1. Ca4Se3S [Pm-3m]: ML-r2SCAN ionic contribution to the dielectric constant 6.4